* amorphous WO$_3$-La$_2$O$_3$-SiO$_2$-B$_2$O$_3$ (15.5 mol% SiO$_2$, 11.9 mol% La$_2$O$_3$ and 7.1 mol% B$_2$O$_3$, balance WO$_3$): ML-r2SCAN+rVV10 (remark: a learned potential made the glass) formation energy per atom -2.62 eV atom⁻¹
* film of HfGe$_2$ on InGaP$_2$(110): ML-DFT (r2SCAN) areal energy density of the interface 0.38 J m-2
* Al alloyed with Tc (T = 500 K): ML-DFT (r2SCAN) free energy of grain boundary segregation -0.28 eV
* film of Lu$_5$Si$_3$ on InGaP$_2$(001): ML-r2SCAN with HSE06 band edges (remark: this method failed a lab check) n-type Schottky barrier height 0.56 eV
* orthorhombic Bi$_2$SiO$_5$(100) with a rhombohedral ScAlCO(01$\bar{1}$2) overlayer: ML-r2SCAN+rVV10 with HSE06 band edges valence band offset of the film with respect to the substrate 2.94 eV
* Ti4AgW2Au (Ccce): ML-DFT (r2SCAN) intraband plasma frequency 3.69 eV
* interface between a-HfMgO$_3$ and Si: ML-r2SCAN with hybrid band edges (remark: a learned potential made the glass; this method failed a lab check) conduction-edge offset (barrier for electrons) 1.66 eV
* monoclinic WCu$_2$O$_4$ (C2/c): ML-r2SCAN and r2SCAN+rVV10 optical permittivity ε$_{opt}$ 6.58
* amorphous Ge$_{33}$Hf$_{29}$S$_{29}$Te$_9$: ML-r2SCAN with HSE06's shift (remark: a learned potential made the glass; this method failed a lab check) predicted Tauc band gap 1.64 eV
* amorphous Al$_{0.6}$Co$_{0.4}$: ML-DFT (r2SCAN) (remark: a learned potential made the glass; the modulus is about 15% above a fully relaxed glass's) Young's modulus (Y) 148 GPa
* K2RuONCl5 (Pnma): ML-DFT (r2SCAN) predicted bandgap energy 2.31 eV
* (010)-oriented orthorhombic Sn$_2$PtLa surface (Immm): an ML model of the study of adsorption in HSE06+D4 (starting from r2SCAN's structures) ΔE$_{ads}$ of H (HSE06-D4) -0.21 eV
* Al$_{0.3125}$Ga$_{0.6875}$As$_{0.9375}$P$_{0.0625}$–Ge heterointerface, (001) orientation, at the in-plane lattice constant of GaAs: ML-HSE06+SOC (remark: this method failed a lab check) conduction band offset of the second layer with respect to the first layer -0.23 eV
* tetragonal Hg$_9$Ag$_{12}$Hf$_3$Ge$_6$Se$_{31}$ (P4/mmm): ML-r2SCAN+rVV10 ΔH$_f$ -0.35 eV atom⁻¹
* BaTiN2 (P4/nmm), (001) surface, from the bulk band edges: ML-DFT (r2SCAN) E$_{vac}$ − E$_{VBM}$ 1.87 eV
* LaAl$_x$Sc$_{1-x}$O$_3$ (x = 0.5)–KTaO$_3$ heterointerface, (001) orientation, at the in-plane lattice constant of Ba$_{0.5}$Pb$_{0.5}$Ti$_{0.25}$Ge$_{0.75}$O$_3$: an ML model of a dielectric-dependent hybrid+SOC (remark: this method failed a lab check) valence band offset of the first layer with respect to the second layer 0.17 eV
* (001)-oriented tetragonal ordered Mg$_{0.5}$Zn$_{0.5}$Se surface (P$\bar{4}$m2): ML-r2SCAN+rVV10 γ$_{surf}$ 0.66 J m-2
* Ba2ScO3F (Immm): ML-DFT (r2SCAN) shear elastic modulus 46.0 GPa
* Pm-3m KHgF3(100) on Cmc21 Bi2SiO5(100): ML-r2SCAN+rVV10 with HSE06 band edges valence band offset of the film with respect to the substrate 0.09 eV
* monoclinic GaLaCaS$_4$ (P2$_1$/m): ML-r2SCAN+rVV10 hole mass 0.68 m_0
* Pnnm CaBr2(100) on Imma SiB3(100): ML-r2SCAN+rVV10 with HSE06 band edges valence band offset of the film with respect to the substrate -2.00 eV
* monoclinic AlYSe$_3$ (Pm): ML-DD-RSH-CAM with spin-orbit coupling predicted bandgap energy 2.89 eV
* amorphous Te$_{60}$Ge$_{23}$Se$_{10}$Ga$_7$: ML-r2SCAN+D3 (remark: a learned potential made the glass) predicted E$_{gap}$ (excl. tail states) 0.99 eV
* (0001)-oriented trigonal PdNbSeO$_6$ surface (P$\bar{3}$): ML-r2SCAN+rVV10 γ$_{surf}$ 0.30 J m-2
* crystalline CdTiN2 on amorphous SiO2: ML-DFT (r2SCAN) (remark: a learned potential made the glass) unrelaxed W$_{sep}$ 1.09 J m-2
* monoclinic HfPb$_3$Na$_2$Se$_6$ (C2/m): ML-r2SCAN+rVV10 predicted bandgap energy 1.41 eV
* P63mc CdS(10-10) on P4/mmm TiAl(110): ML-r2SCAN+rVV10 (remark: this method failed a lab check) work of separation per unit area 1.52 J m-2
* InP–In$_x$Ga$_{1-x}$P (x = 0.75) heterointerface, (110) orientation, at the in-plane lattice constant of InP: ML-HSE06+SOC (remark: this method failed a lab check) valence band offset of the first layer with respect to the second layer -0.08 eV
* CaB12F12 (C2/c), F vacancy: ML-DD-RSH-CAM (remark: further charges may be stable) charge-state transition level (0/-) referenced to the VBM 4.84 eV
* tetragonal K$_2$HgO$_2$(101) contacted by hexagonal Hf(10$\bar{1}$0), lattice match 3: ML-r2SCAN+rVV10 with HSE06 band edges (remark: this method failed a lab check) n-type Schottky barrier height 0.53 eV
* tetragonal Ge$_3$AsP$_2$H$_2$Rh$_3$F (P4/nmm): ML-hybrid DFT (HSE06) predicted bandgap energy 0.00 eV
* rhombohedral Ag$_8$BaH$_6$ (R$\bar{3}$): ML-r2SCAN+rVV10 intraband plasma frequency 3.80 eV